ML estimates for known or invented materials

Task: estimate the ML-HSEsol result for Ga2 Sn1 Te1 [No. 122].
Answer: optical permittivity ε_opt 14.9

Q: What does an ML model of the study of adsorption in HSE06+D4 (starting from r2SCAN's structures) give for the (001) surface of Ni5Pt7 [C2/m]?
A: The E_ads(H) from HSE06+D4 is -0.60 eV.